Output of a DFT surrogate for possibly hypothetical materials (not first-principles results):

Q: What does ML-r²SCAN shifted to the HSE06 gap give for orthorhombic CsNH2SeO3 (Pnma, No. 62)?
A: The onset of direct absorption at 10 per μm is 7.03 eV.

Q: What does ML-r²SCAN shifted to the HSE06 gap give for orthorhombic Ca3GaP3 (Cmcm, No. 63)?
A: The birefringence at long wavelengths is 0.149.

Task: estimate the ML-r²SCAN+rVV10 result for CuSrO2 (R-3m).
Answer: vibrational free energy (600 K) -98 meV/atom

Task: estimate the ML-r²SCAN with HSE06 band edges result for Cr on Ga's site in Ga8SbAs7 (F-43m) (in the growth that favours it most) (remark: further charges may be stable).
Answer: formation energy with Fermi level at valence band top (charge -1) 1.96 eV

Task: estimate the ML-HSE06+SOC result for AlSb/Hg0.25Cd0.75S0.375Se0.625 on In0.5Ga0.5Sb(001).
Answer: predicted first layer's gap 1.33 eV

Q: What does ML-r2SCAN give for monoclinic GdBiO3 (C2/c, No. 15)?
A: The electronic polarisability is 10.9 Å³ per formula unit.

Task: estimate the ML-r²SCAN+rVV10 result for KBr(110) covered by RuAl(110) (remark: this method failed a lab check).
Answer: work of adhesion (at most twice the metal's surface energy) 0.51 J/m²

Q: What does ML-r2SCAN give for monoclinic Fe4CoAs2Se2 (Cm, No. 8)?
A: The lead of parallel spins over the best other order is -41 meV per magnetic atom.